## Cs3CdI5 [I4/mcm]
ML-r2SCAN+rVV10 results
hole mass: 2.2 m_e

## TcW3 [R-3c, #167], (01-18) surface
ML-r2SCAN+rVV10 results
work function: 4.6 eV

## Sn2Al2CuP5 [P-4, #81]
ML-r²SCAN results
static dielectric constant: 13

## tantalum disulphide [P-6m2, #187], (10-10) surface
ML-r²SCAN results
work function: 5.8 eV

## lanthanum tungsten nitride [C2/c, #15], W(La) center
ML-HSE results
remark: further charges may be stable
transition level above valence band (+1/0): 2.4 eV

## CaMn2P2 [P-3m1]
ML-r²SCAN results
bulk modulus: 65 GPa

## MgC20N2F28 [P-1, #2], B(C) center
an ML model of the study of a defect (r2SCAN+rVV10, against HSE06's band edges) results
remark: further charges may be stable
defect's formation energy in mid-gap, under the growth that favours it: 3.5 eV

## amorphous Mg31Ti35Fe24Zr10
ML-r²SCAN results
remark: a learned potential made the glass
formation energy: 0.1 eV/atom